Compound & Symmetry & System & Functional & Result \\
\hline
Ca2 Ce1 H7 & P4$_{1}$2$_{1}$2 & temperature: 300 K & ML-r2SCAN & 50% quantile of the κ$_{L}$-weighted phonon frequency distribution 64.8 1/cm \\
Mg3 S9 Y4 & I4$_{1}$/amd & - & ML-r2SCAN & elastic constant C$_{33}$ 105 GPa \\
Rh2 Sr1 Ta1 & Pmmn & - & ML-r2SCAN & Poisson ratio (ν) 0.325 \\
O6 Ti1 Zr2 & C2/m & temperature: 300 K & ML-r2SCAN+rVV10 & κ$_{L}$ 4.7 W m-1 K-1 \\
Ag1 Ba1 Te3 Y1 & Cmcm & - & ML-r2SCAN with spin–orbit coupling & bandgap (r2SCAN, SOC included) 0.85 eV \\
Al3 F9 Hf1 & Cc & - & ML-r2SCAN & r2SCAN band gap without spin-orbit coupling 2.53 eV \\
Ba1 In1 La2 O1 & P-3m1 & - & ML-r2SCAN+rVV10 & small-sphere absorption in water over the 400–700 nm range 26.9 μm²/μm³ \\
Ca2 Cu1 Si1 & P2$_{1}$/m & - & ML-r2SCAN & L* 75.8 \\
Au8 Fe3 Ge24 Pt1 & P2/m & - & ML-r2SCAN & √⟨v_F²⟩ 4.73 ×10⁵ m/s \\
Ga2 S3 & I4$_{1}$md & - & ML-r2SCAN+rVV10 and r2SCAN & hole polaron binding energy 63 meV \\
Au1 Zn4 & P4/mmm & - & ML-r2SCAN & elastic constant C$_{11}$ 121 GPa \\
Co9 Ga2 Ge1 N2 & P3m1 & - & ML-r2SCAN & max. atomic moment 1.57 Bohr magnetons \\